ML estimates for materials that may not exist (not first-principles results)

Crystal; Space group; System; Functional; Remark; Ionization potential [eV]
PbCl2-type strontium fluoride; -; (101) slab, from the bulk band edges; ML-HSE06 hybrid DFT; -; 9.56
Na2MgGeSe4; I-4; (110) surface, from the bulk band edges; ML-HSE06 hybrid DFT; -; 6.06
monoclinic nickel pyrovanadate; C2/m; (110) slab, from the bulk band edges; ML-r²SCAN+U; -; 7.69
triclinic Al6Cd2Cs2NaSb11; P-1; (001) slab, from the bulk band edges; ML-HSE06 hybrid DFT; -; 2.94
orthorhombic AgNbRb2Se4; Fddd; (001) slab, from the bulk band edges; ML-r²SCAN+rVV10; -; 4.80
monoclinic iron vanadate; Cm; (31-1) slab, from the bulk band edges; ML-HSE06 hybrid DFT; -; 8.44
tetragonal Be2S4SeZn3; I-4m2; (001) slab, from the bulk band edges; ML-HSE06 hybrid DFT; -; 6.09
monoclinic ErO3Rb3; C2/m; (001) slab, from the bulk band edges; ML-HSE06 hybrid DFT; 4f levels left out; 2.90
orthorhombic BaO3Zn2; Cmmm; (001) slab, from the bulk band edges; ML-r2SCAN meta-GGA; -; 3.31
monoclinic K3O7PtSeSr2V; Pm; (001) slab, from the bulk band edges; ML-r2SCAN meta-GGA; -; 2.58
In2TiO5; Cmc21; (100) surface, from the bulk band edges; ML-HSE06 hybrid DFT; -; 7.49
monoclinic I4Tl2Zn; P2_1/c; (10-1) slab, from the bulk band edges; ML-r2SCAN meta-GGA; -; 6.05
orthorhombic GaITe; Pnma; (101) slab, from the bulk band edges; ML-HSE06 hybrid DFT; -; 6.11
tetragonal BaFLiTe; P4/nmm; (203) slab, from the bulk band edges; ML-HSE06 hybrid DFT; -; 4.67
bowieite (rhodium(III) sulfide); -; (001) slab, from the bulk band edges; ML-HSE06 hybrid DFT; -; 6.34
monoclinic AsCs2CuO4; P2_1/m; (120) slab, from the bulk band edges; ML-HSE06 hybrid DFT; -; 4.55
monoclinic Ca2LaNbO6; C2/m; (001) slab, from the bulk band edges; ML-r2SCAN meta-GGA; -; 4.01
monoclinic Sc2SnTe4; C2/m; (100) slab, from the bulk band edges; ML-r²SCAN+rVV10; -; 4.27
orthorhombic AlCuS2; Pnma; (100) slab, from the bulk band edges; ML-HSE06 hybrid DFT; -; 6.21
Zn2VO3(AsO4); Cm; (010) surface, from the bulk band edges; ML-HSE06 hybrid DFT; -; 8.35
SrSnAs2; C2/c; (110) surface, from the bulk band edges; ML-r²SCAN+rVV10; -; 4.07
Rb2Mo2O7; Ama2; (010) surface, from the bulk band edges; ML-r2SCAN meta-GGA; -; 6.49
orthorhombic BaS3Zn2; Cmc2_1; (010) slab, from the bulk band edges; ML-r2SCAN meta-GGA; -; 5.28
triclinic Br3CsTi; P-1; (001) slab, from the bulk band edges; ML-HSE06 hybrid DFT; -; 4.14